Estimates, from a fitted model

For each compound: ML-estimated static dielectric constant; ML-estimated fundamental band gap [eV]; ML-estimated Young's modulus [GPa]; ML-estimated highest phonon frequency [wavenumbers]; ML-estimated Debye temperature [K]
Tm2Zn2O5 = 12.9 4.2 161 670 394
Cs4Ge3I10 = 15.1 1.7 17.2 160 119
Sr2Ti2NiO7 = 28.1 2.8 169 800 477
Na3Zn2SbO6 = 11.4 3.7 136 610 477
La2GeTi2O9 = 31.8 3.6 161 860 455
Ba2MnGe2O7 = 9.6 3.6 82 850 335
Sr0.1MnCd0.9O3 = 25.9 1.7 191 660 468
Sm2MgMnO6 (P21/c, monoclinic) = 18.8 2.4 213 680 483
Sr2LaTaO6 = 29.4 4.6 156 760 383
Fe2Mo3Se8 = 16.9 0.53 78 330 242
Na2BeCr2O8 (P2/c, monoclinic) = 6.7 2.3 44.8 1000 364
ordered Ba0.8Ca0.2O = 41.5 4.2 103 320 312
Pt0.85Pd0.15O3 = 9.5 1.2 122 810 328
scandium tribromide (ScBr3) = 7.3 4.0 25.9 280 165
AgScV2O7 = 13.5 2.3 81 940 365
Pb5V4O15 = 34.0 2.9 61 910 253
Al2CoOsO6 = 13.1 1.3 240 780 548
thulium bromide (TmBr3) = 6.6 5.1 23.1 210 139
Ga2CoS4 = 9.6 1.9 63 430 286
BiIr3O6 = 16.1 1.0 186 670 328
SrB2O6 = 6.2 5.7 79 1400 441
ZnZrSb2S8 = 25.0 1.8 47.4 410 250
CoBi4Au9O21 = 14.8 1.6 91 670 237
KTa1.26Nb0.001O2.739 = 16.4 1.1 233 680 421
TbFe3(LaO3)4 = 30.8 2.2 183 670 434
Rb6La2AlI3Br12 = 6.6 4.4 16.7 260 127
KMnH3 = 8.6 2.7 53 1400 379
SiRhO (Pca21, orthorhombic) = 20.6 1.4 254 670 535
NdTiNbO6 = 34.7 3.5 171 860 467
BiCaO3 = 25.0 1.8 134 580 371
YCuNd5O10 = 20.5 2.3 165 620 389
Pd0.95Mn0.05O = 14.4 0.8 111 650 327